Output of a DFT surrogate for real and hypothetical materials

Formula & Symmetry & Theory & Elastic constant (C44) [GPa] \\
\hline
tetragonal La2Mo4AsP3 & P-4m2 & ML-DFT-r2SCAN & 75.0 \\